Estimates, from a fitted model

For each compound: ML-estimated rigidity [gigapascals]; ML-estimated bulk modulus [GPa]
ZrRu₆Ge₆ (zirconium ruthenium germanide): 99 196
Pm-3m Sr0.9Ca0.1TiO3: 110 171
Ca0.96Sr0.04H2O2: 20.8 33.2
YCd₃Cu intermetallic: 32.6 70